Machine-learning estimates, not calculations

crystal  system  functional  binding energy (positive if they attract) (Fermi level at mid-gap) [eV]
sinoite (disilicon dinitride oxide)  Ga-for-Si substitution complexed with a Ga-for-Si substitution (GaSi–GaSi)  ML-estimated HSE06  -0.83